Estimated by a model fitted to DFT

According to ML-predicted r2SCAN+rVV10, the cubic ScSb(100)/tetragonal MoSi2(101) interface has an interfacial work of separation of 1.56 J/m^2. At the ML-predicted r2SCAN+rVV10 level, the hexagonal Hf5Si3(10-11)/cubic NiAl(110) interface shows an interfacial work of separation of 3 J/m^2. According to ML-predicted r2SCAN+rVV10, the cubic HfRu(110)/tetragonal PtS(110) interface (remark: this method failed a lab check: work of separation) has an interfacial work of separation of 3.1 J/m^2. According to ML-predicted r2SCAN+rVV10, the cubic YPt2(100)/cubic LaPt2(100) interface has an interfacial work of separation of 3.96 J/m^2. According to ML-predicted r2SCAN+rVV10, the tetragonal WB(001)/tetragonal ZnP2(001) interface (remark: this method failed a lab check: work of separation) has an interfacial work of separation of 1.79 J/m^2. According to ML-predicted r2SCAN+rVV10, the cubic UO3(100)/tetragonal BaMoO4(001) interface has an interfacial work of separation of 1.05 J/m^2. According to ML-predicted r2SCAN+rVV10, Co(0001) on Mo-ended Mo3Si(110) (A15 structure) (remark: this method has passed no lab check, and failed one on pairs that react) has an interfacial work of separation of 4.44 J/m^2. At the ML-predicted r2SCAN+rVV10 level, the cubic Li(100)/trigonal Nd2O3(01-11) interface (remark: this method failed a lab check: work of separation) shows an interfacial work of separation of 1.09 J/m^2. At the ML-predicted r2SCAN+rVV10 level, the tetragonal ZrGeO4(112)/trigonal Hf2N2S(0001) interface shows an interfacial work of separation of 2.67 J/m^2. According to ML-predicted r2SCAN+rVV10, the hexagonal MoN(10-10)/hexagonal AuSn(10-10) interface has an interfacial work of separation of 1.57 J/m^2. According to ML-predicted r2SCAN+rVV10, the cubic NiAl(110)/tetragonal Zr3Te(101) interface has an interfacial work of separation of 2.29 J/m^2. According to ML-predicted r2SCAN+rVV10, the tetragonal ZrH2(101)/rhombohedral MgTiO3(0001) interface (remark: this method failed a lab check: work of separation) has an interfacial work of separation of 0.83 J/m^2. At the ML-predicted r2SCAN+rVV10 level, the rhombohedral KTbS2(0001)/monoclinic As2Te3(100) interface shows an interfacial work of separation of 0.27 J/m^2. According to ML-predicted r2SCAN+rVV10, the cubic Pd(100)/tetragonal Ba2ZnN2(001) interface (remark: this method failed a lab check: work of separation) has an interfacial work of separation of 1.55 J/m^2. According to ML-predicted r2SCAN+rVV10, the cubic Mo3Ge(110)/rhombohedral SrCN2(11-20) interface (remark: this method failed a lab check: work of separation) has an interfacial work of separation of 1.32 J/m^2. At the ML-predicted r2SCAN+rVV10 level, LiCl(110) covered by Zn(0001) (remark: this method failed a lab check: a work of adhesion's change between two substrates) shows an interfacial work of separation of 0.33 J/m^2. At the ML-predicted r2SCAN+rVV10 level, Fm-3m TiN(100) on F-43m SiC(100) (remark: this method failed a lab check: work of separation) shows an interfacial work of separation of 3.03 J/m^2. According to ML-predicted r2SCAN+rVV10, P6/mmm TaB2(0001) on I4/mmm Pr2O2Te(103) (remark: this method failed a lab check: work of separation) has an interfacial work of separation of 1.85 J/m^2. According to ML-predicted r2SCAN+rVV10, Ni2B(101) covered by Ga(010) (remark: this method has passed no lab check, and failed one on pairs that react) has an interfacial work of separation of 3.34 J/m^2. According to ML-predicted r2SCAN+rVV10, Pnma PdGe(011) on Pm-3m RuAl(110) has an interfacial work of separation of 2.79 J/m^2. At the ML-predicted r2SCAN+rVV10 level, the tetragonal RbAlF4(100)/rhombohedral B6As(01-12) interface shows an interfacial work of separation of 0.89 J/m^2. At the ML-predicted r2SCAN+rVV10 level, the tetragonal In(101)/cubic Mo3Ge(111) interface shows an interfacial work of separation of 2.92 J/m^2. According to ML-predicted r2SCAN+rVV10, the hexagonal Mo2GaC(0001)/hexagonal SrAg5(0001) interface has an interfacial work of separation of 2.88 J/m^2. According to ML-predicted r2SCAN+rVV10, P63/mmc SrIn2P2(10-10) on F-43m VFeSb(110) has an interfacial work of separation of 1.54 J/m^2.